Hf2SiO6 (P4_2/mnm, #136) was studied in ML-DD-r2SCANH with spin-orbit coupling, where its predicted band-gap energy equals 6.22 eV. Within ML-GW (G₀W₀@r2SCAN), AlSbTe2S (P2_1/c, #14) is found to have a predicted band-gap energy of 1.82 eV. Within ML-DFT-HSE06, Ga11In6Al6Si2B23 (P3m1, #156) is found to have a predicted band-gap energy of 0.00 eV. Ti5Fe2Ru8Ba2Ge3 (I4/mmm) was studied in ML-DFT-HSE06, where its predicted band-gap energy equals 0.00 eV. Within ML-DFT-HSE06, Sc7NbAl24O48 (P1) is found to have a predicted band-gap energy of 2.13 eV. Zn2HfCN4 (P-1, #2) was studied in ML-DFT-HSE06, where its predicted band-gap energy equals 3.47 eV. Within ML-G0W0 with spin-orbit coupling, TlWSbO6 (Ima2) is found to have a predicted band-gap energy of 4.72 eV. Within ML-DFT-HSE06, In4NaCu3F12 (Im-3m) is found to have a predicted band-gap energy of 0.11 eV. Within ML-HSE06+D3, Ta8AlTe8Rh7 (C2, #5) is found to have a predicted band-gap energy of 0.97 eV. MgWO4 (F-43m) was studied in ML-DFT-HSE06, where its predicted band-gap energy equals 6.55 eV. BaPbTeO6 (P-31c) was studied in ML-DFT-HSE06, where its predicted band-gap energy equals 3.45 eV. Within ML-DFT-HSE06, C8H20Cu3N2O14P4 (P-1, #2) is found to have a predicted band-gap energy of 3.91 eV. Within ML-DFT-HSE06, Li4GdY3S8 (R-3m) is found to have a predicted band-gap energy of 2.94 eV. Within ML-DD-r2SCANH with spin-orbit coupling, SrBeHf2N4 (Cmcm) is found to have a predicted band-gap energy of 1.81 eV. Co4Nb4MnBa7O24 (P1, #1) was studied in ML-DFT-HSE06, where its predicted band-gap energy equals 2.73 eV. Within ML-DFT-HSE06, Cu8Sm16Sr7BaO40 (Pnma, #62) (remark: 4f levels left out) is found to have a predicted band-gap energy of 3.39 eV. Ca2GeSiP4 (I-42m) was studied in ML-HSE06+D3, where its predicted band-gap energy equals 0.59 eV. LiTl6AgO4 (P63mc) was studied in ML-G0W0 with spin-orbit coupling, where its predicted band-gap energy equals 1.41 eV. Within ML-DD-RSH-CAM with spin-orbit coupling, Al2RaO4 (P6_3/mcm, #193) is found to have a predicted band-gap energy of 7.31 eV. KPaBr6 (R-3) was studied in ML-DFT-HSE06, where its predicted band-gap energy equals 3.44 eV. Within ML-DFT-HSE06, Al2BaCl8 (P2/c, #13) is found to have a predicted band-gap energy of 6.87 eV. Within ML-HSE06 with spin-orbit coupling, PbLi3KO4 (P-1, #2) is found to have a predicted band-gap energy of 3.11 eV. Within ML-DD-RSH-CAM with spin-orbit coupling, BeZn7Te8O32 (C2, #5) is found to have a predicted band-gap energy of 4.18 eV. Within ML-DFT-HSE06, Ag4VAl7K4Te16 (I-4, #82) is found to have a predicted band-gap energy of 1.72 eV. Within ML-DFT-HSE06, ScAl7N8 (Cm) is found to have a predicted band-gap energy of 5.38 eV. Ir4Fe4AlMg7 (P4/nmm, #129) was studied in ML-DFT-HSE06, where its predicted band-gap energy equals 0.00 eV. Within ML-DFT-HSE06, C4H9NO2S (P2_1/c, #14) is found to have a predicted band-gap energy of 5.95 eV. Within ML-DFT-HSE06, SnSr10P2Se8 (P-1, #2) is found to have a predicted band-gap energy of 1.99 eV. CuSb2As (P4mm, #99) was studied in ML-DFT-HSE06, where its predicted band-gap energy equals 0.00 eV. Al5AgO8 (P-42m, #111) was studied in ML-DFT-HSE06, where its predicted band-gap energy equals 3.76 eV. FeGdSr2O6 (Fm-3m, #225) was studied in ML-DFT-HSE06, where its predicted band-gap energy equals 2.09 eV. Within ML-DFT-HSE06, Sn3Rb2O7 (Cmcm, #63) is found to have a predicted band-gap energy of 3.51 eV.